Calculated results with some random noise added

When silicon substituting for indium paired with a vacant indium site in CuAu-type InGaAs2 (an ordered alloy) is calculated with approximate HSE06, the ε(0/-1) − E_V is 0.16 eV. When the 1NN complex of the C-on-Al substitution with an interstitial O atom in α-Al2O3 is calculated with approximate HSE06 (remark: some electrons of C_Al–O_i(-5) may be the host's own; C_Al–O_i(-5) may not be converged; C_Al–O_i(-7) is lower with its parts further apart; the host may rearrange around C_Al–O_i(-7); some electrons of C_Al–O_i(-7) may be the host's own; C_Al–O_i(-7) may not be converged), the ε(-5/-7) referenced to the valence band edge is 7.33 eV. When a single Sr atom replacing Hf adjacent to the H interstitial in monoclinic HfO2 is calculated with approximate HSE06 (remark: the host may rearrange around Sr_Hf–H_i(+1)), the ε(+1/-1) referenced to the valence band edge is 0.59 eV. We ran approximate HSE06 on a complex of a S_Ge substitution and an oxygen atom at an interstitial site in germanium and found that its location of ε(+1/0) above the valence band edge is 1.06 eV. When the N_O-Sc_Zr pair in baddeleyite (ZrO2) is calculated with approximate HSE06, the position of the +1/-2 level above the VBM is 1.42 eV. We ran approximate HSE06 on a V_N vacancy paired with a vacancy on the Si site in β-Si3N4 and found that its thermodynamic charge transition level (+1/0) from the valence band is 0.73 eV. We ran approximate HSE06 on substitutional P on the N site in the first coordination shell of F at a site normally held by N in wurtzite GaN and found that its thermodynamic charge transition level (+2/0) from the valence band is 1.84 eV. When the nearest-neighbour pair of substitutional As on the C site and a vacancy left by a missing C atom in C (Fd-3m) is calculated with approximate HSE06, the location of ε(+1/0) above the valence band edge is 0.46 eV. We ran approximate HSE06 on one Se atom in place of a host S atom directly beside a vacancy on the S sublattice in molybdenite (MoS2) (P63/mmc) (remark: Se_S–v_S(-1) has its parts in two layers) and found that its 0/-1 ionization level above the VBM is 0.77 eV. When a Be_B substitution paired with substitutional Be on the B sublattice in h-BN is calculated with approximate HSE06, the thermodynamic charge transition level (0/-1) from the valence band is 0.69 eV. We ran approximate HSE06 on Mg substituting for Al next to a vacant N site in wurtzite AlN and found that its ε(+1/0) − E_V is 1.32 eV. When vanadium replacing Si complexed with F replacing C in 4H-silicon carbide is calculated with approximate HSE, the transition level ε(+2/0) measured from the VBM is 1.3 eV. We ran approximate HSE06 on the 1NN complex of La on the Zr sublattice with Sc occupying one Hf site in HfZrO4 (Pc) (an ordered alloy) (remark: the host may rearrange around La_Zr–Sc_Hf(+1)) and found that its transition level above valence band (+1/0) is 0.55 eV.